Estimates for ideal, clean interfaces

β-W(100)/lithium(100) interface by ML-estimated r2SCAN+rVV10 → work of separation per unit area 2.5 J/m²
ditantalum boride (001)/gallium arsenide (110) interface by ML-estimated r2SCAN+rVV10 (remark: this method failed a lab check: work of separation) → work of separation per unit area 2.8 J/m²
Cu3Sn(001)/beryllium telluride (100) interface by ML-estimated r2SCAN+rVV10 (remark: this method failed a lab check: work of separation) → work of separation per unit area 0.9 J/m²
Imm2 Cu2SnTe3(010) on Pm-3m SmRh(100) by ML-estimated r2SCAN+rVV10 → work of separation per unit area 2.2 J/m²
SrZn2As2(0001)/lead sulfide (111) interface by ML-estimated r2SCAN+rVV10 → work of separation per unit area 0.6 J/m²
ruthenium(0001)/titanium dioxide (101) (I41/amd) interface by ML-estimated r2SCAN+rVV10 (remark: this method failed a lab check: work of separation) → work of separation per unit area 1.3 J/m²
film of rhodium(001) on vanadium monoboride (101) by ML-estimated r2SCAN+rVV10 (remark: this method has passed no lab check, and failed one on pairs that react) → interface separation energy 5.2 J/m²
molybdenum disilicide (001)/PrCd(100) interface by ML-estimated r2SCAN+rVV10 → work of separation per unit area 3 J/m²